Estimated by a model fitted to DFT

The Sn_Hf-F_i pair in HfO2 [Pca21] was studied in ML-HSE06, where its pair binding energy at total charge -1 equals 0.15 eV.